Surrogate-model predictions for known or invented materials

ML-DFT-r2SCAN run on Al(OH)2At·2H2O (#15) finished: vibrational Helmholtz free energy at 50 K = 180.9 meV/atom
ML-r2SCAN+U run on CaFe2O6Sr2 (#139) finished: vibrational Helmholtz free energy at 50 K = 55.4 meV/atom
ML-r2SCAN+U run on AgMgRhF6 (P312) finished: vibrational Helmholtz free energy at 50 K = 52.5 meV/atom
ML-r2SCAN+rVV10 run on C5H5ICuN2O3 (#15) finished: vibrational Helmholtz free energy at 50 K = 178.5 meV/atom
ML-DFT-r2SCAN run on BrO4PSr2 (#57) finished: vibrational Helmholtz free energy at 50 K = 67.9 meV/atom
ML-DFT-r2SCAN run on C5H4BaN2O5 (#2) finished: vibrational Helmholtz free energy at 50 K = 167.5 meV/atom
ML-DFT-r2SCAN run on CuNiSb2 (#164) finished: vibrational Helmholtz free energy at 50 K = 24.6 meV/atom
ML-DFT-r2SCAN run on NiO3Si (#66) finished: vibrational Helmholtz free energy at 50 K = 88.0 meV/atom
ML-DFT-r2SCAN run on Cd2V5O9 (P4/mmm) finished: vibrational Helmholtz free energy at 50 K = 64.7 meV/atom
ML-DFT-r2SCAN run on Bi2O6Sr3 (#139) finished: vibrational Helmholtz free energy at 50 K = 42.2 meV/atom
ML-DFT-r2SCAN run on As4Si3 (#215) finished: vibrational Helmholtz free energy at 50 K = 43.3 meV/atom
ML-r2SCAN+rVV10 run on BiGa6Sb5Sr2 (#12) finished: vibrational Helmholtz free energy at 50 K = 20.9 meV/atom